Estimates for ideal, clean interfaces

Calculations on SmSI (0001) on NdOCl (001) with ML-r²SCAN+rVV10 yield a work of separation (WoS) of 0.22 J m⁻².
With ML-r²SCAN+rVV10, we obtain for P63/mmc NiSb(10-10) on I4/mmm Sr2TiO4(001) (remark: this method failed a lab check: work of separation) a work of separation (WoS) of 0.69 J m⁻².
With ML-r²SCAN+rVV10, we obtain for ZrN (100) on Ta₄N₅ (001) a work of separation (WoS) of 2.55 J m⁻².
Calculations on Fm-3m HfN(100) on F-43m AlSb(100) with ML-r²SCAN+rVV10 (remark: this method failed a lab check: work of separation) yield a work of separation (WoS) of 1.81 J m⁻².
With ML-r²SCAN+rVV10, we obtain for Pm-3m TiTc(110) on P4/mmm NbRu(101) a work of separation (WoS) of 6 J m⁻².
Calculations on Fm-3m NdS(100) on Fm-3m MgO(100) with ML-r²SCAN+rVV10 (remark: this method failed a lab check: work of separation) yield a work of separation (WoS) of 0.71 J m⁻².
With ML-r²SCAN+rVV10, we obtain for ZrRu (111) on AlInN₂ (100) [wurtzite (11-20)] (remark: this method failed a lab check: work of separation) a work of separation (WoS) of 3.47 J m⁻².
Calculations on I-4 Cu2ZnSnS4(100) on P21/m HfSe3(001) with ML-r²SCAN+rVV10 yield a work of separation (WoS) of 0.19 J m⁻².